Machine-learning estimates, not calculations

According to ML-predicted HSE06, As on O's site next to La on Hf's site in monoclinic HfO2 in P21/c (remark: shallow levels aren't counted) has a +6/+4 level relative to the VBM of 1.01 eV. At the ML-predicted HSE06 level, a nearest-neighbor pair of N replacing a Si atom and In on the Si site in 4H-SiC in P63mc (remark: shallow levels aren't counted) shows a transition level above valence band (+1/0) of 0.07 eV. At the surrogate HSE06 level, N at a site normally held by O with Be substituting for Sn as its nearest neighbour in rutile SnO2 (remark: shallow levels aren't counted) shows an energy of the +3/+2 transition above the valence band top of 1.16 eV. According to ML-estimated HSE06, B at a site normally held by Ti adjacent to Cd on the Ti sublattice in tetragonal SrTiO3 in I4/mcm (remark: shallow levels aren't counted) has a transition level above valence band (-1/-3) of 1.03 eV. According to surrogate HSE06, the first-neighbour pair formed by the Be_La substitutional defect and Sn occupying one Al site in rhombohedral LaAlO3 in R-3c (remark: shallow levels aren't counted) has a ε(+2/+1) − E_V of 0.42 eV. According to ML-HSE06, a single P atom replacing N next to one C atom in place of a host B atom in cubic BN (remark: shallow levels aren't counted) has a thermodynamic +1/-1 level above the valence band of 4.71 eV. At the ML-predicted HSE06 level, indium on the zirconium site beside calcium on the hafnium site in Hf0.5Zr0.5O2 in hafnia's polar orthorhombic form, with Hf and Zr in alternate (001) planes (remark: shallow levels aren't counted) shows a position of the 0/-1 level above the VBM of 0.89 eV. According to estimated HSE06, a vacancy of Si next to interstitial Cu in alpha-quartz SiO2 in P3221 (remark: shallow levels aren't counted) has a E(+1/0) − E_VBM of 2.57 eV.